Output of a DFT surrogate for materials that may not exist

Q: What does ML-r²SCAN+rVV10 give for C18H18N4O10S2 (P-1)?
A: The formation energy per atom is -0.35 eV atom⁻¹.